Values estimated by a neural network for materials that may not exist:

With ML-r2SCAN+rVV10, we obtain for SrYAgTe3 (strontium yttrium silver telluride) (P2_1/m) a predicted band gap E_g of 0.8 eV.